Estimated by a model fitted to DFT

When hexagonal Pd2Ge (10-10) grown on fcc Ac (110) is calculated with estimated r2SCAN+rVV10, the work of separation is 2.97 J/m².

When R-3m RbTbSe2(0001) on R-3m YOF(0001) is calculated with estimated r2SCAN+rVV10, the work of separation is 0.15 J/m².

When tetragonal WSi2 (101) grown on hexagonal Ti (10-10) is calculated with estimated r2SCAN+rVV10, the work of separation is 4.45 J/m².

When Fm-3m SnTe(100) on F-43m GaAs(100) is calculated with estimated r2SCAN+rVV10, the work of separation is 0.68 J/m².

We ran estimated r2SCAN+rVV10 on orthorhombic ZrPtGe (100) grown on orthorhombic Pd2B (010) and found that its work of separation is 3.67 J/m².

We ran estimated r2SCAN+rVV10 on orthorhombic SrSn (010) grown on tetragonal Ni2B (211) and found that its work of separation is 1.82 J/m².

When hexagonal Ru (10-10) grown on orthorhombic IrSi (010) is calculated with estimated r2SCAN+rVV10, the work of separation is 4.54 J/m².

When monoclinic MoO2 (10-1) grown on orthorhombic IrGe (011) is calculated with estimated r2SCAN+rVV10, the work of separation is 0.95 J/m².